Machine-learning estimates, not calculations

Compound  Functional  Remark  Result
orthorhombic SiSe2(110) on cubic LiCl(100)  ML-predicted r²SCAN+rVV10  -  work of separation (WoS) 0.2 J m-2
monoclinic MoTe2(001) on tetragonal TaRu(110)  ML-predicted r²SCAN+rVV10  -  work of separation (WoS) 1.7 J m-2
tetragonal SrGa4(101) on tetragonal SrS2(112)  ML-predicted r²SCAN+rVV10  this method failed a lab check: work of separation  work of separation (WoS) 1.4 J m-2
hexagonal ZrB2(11-20) on tetragonal AgAuF4(100)  ML-predicted r²SCAN+rVV10  this method failed a lab check: work of separation  work of separation (WoS) 3.8 J m-2
tetragonal Pt2Si(100) on orthorhombic AgCu2PS4(010)  ML-predicted r²SCAN+rVV10  this method failed a lab check: work of separation  work of separation (WoS) 1.2 J m-2
TiSi2(111) [Fddd] on tetragonal Ba2ZnN2(110)  ML-predicted r²SCAN+rVV10  this method failed a lab check: work of separation  work of separation (WoS) 1.3 J m-2
cubic RhSi(110) on rhombohedral AlF3(10-14)  ML-predicted r²SCAN+rVV10  this method failed a lab check: work of separation  work of separation (WoS) 0.5 J m-2
hexagonal AlTi4N3(0001) on orthorhombic BaSi2O5(100)  ML-predicted r²SCAN+rVV10  this method failed a lab check: work of separation  work of separation (WoS) 0.3 J m-2
orthorhombic TaB(010) on cubic ThTe(111)  ML-predicted r²SCAN+rVV10  -  work of separation (WoS) 2.9 J m-2
cubic SiGe(110) on orthorhombic AgCuS(010)  ML-predicted r²SCAN+rVV10  -  work of separation (WoS) 1.7 J m-2
tetragonal ZrSiS(001) on tetragonal AcOCl(001)  ML-predicted r²SCAN+rVV10  this method failed a lab check: work of separation  work of separation (WoS) 0.3 J m-2
Ir(111) on ZnF2(100) (rutile structure)  ML-predicted r²SCAN+rVV10  this method has passed no lab check, and failed one on pairs that react  interfacial cleavage energy 0.5 J m-2